BaIn2AsPN2 (space group P2_1/c) was studied in ML-r2SCAN+rVV10 (remark: without LO-TO splitting), where its top zone-centre optical mode equals 1139 1/cm.